compound & symmetry & system & method & remark & result \\
\hline
monolayer PdSe2 on 1T-TaS2 & - & - & ML-r2SCAN+rVV10 with HSE06 band edges & this method failed a lab check & electron Schottky barrier 1.43 eV \\
NiSc$_{2}$Te & I4/mmm & - & ML-DFT (r2SCAN) & - & bulk resistivity at room temperature 72 μΩ-cm \\
bilayer 1T-Nb2CS2 & - & - & ML-r2SCAN+rVV10 & this method failed a lab check & energy per unit area required to separate the layers 0.393 J/m^2 \\
Cs2Fr2CdF6 & C2/m & - & ML-DFT (r2SCAN) & - & estimated VBM–CBM gap 4.94 eV \\
amorphous Pb46Al45Y9 oxynitride with 10% N & - & - & ML-r2SCAN with HSE06's shift & a learned potential made the glass; this method failed a lab check & estimated Tauc gap 3.21 eV \\
Tc$_{3}$Cu & P6$_{3}$/mmc & (10$\bar{1}$2) slab & ML-DFT (r2SCAN) & - & γ$_{surf}$ 2.76 J/m^2 \\
Sn & I41/amd & dilute Y solute & ML-DFT (r2SCAN) & - & impurity solution energy relative to its pure element -1.18 eV \\
V$_{2}$AlC(0001) grown on TiO$_{2}$(100) (P4$_{2}$/mnm), fit 3 & - & - & ML-r2SCAN+rVV10 & this method failed a lab check & work per unit area to separate the interface into two free surfaces 2.86 J/m^2 \\
Cu$_{2}$ZrS$_{3}$ & C2/m & (100) slab & ML-DFT-PBEsol & - & γ$_{surf}$ 0.31 J/m^2 \\
Ag$_{3}$Sn(021) grown on LiH(100) & - & - & ML-r2SCAN+rVV10 & this method failed a lab check & work per unit area to separate the interface into two free surfaces 0.51 J/m^2 \\
Ga3AsO6 & R3m & - & ML-r2SCAN+rVV10 & - & bulk elastic modulus 112 GPa \\
monolayer HfS2 on Tl(10-10) & - & - & ML-r2SCAN+rVV10 with HSE06 band edges & this method failed a lab check & electron Schottky barrier 0.24 eV \\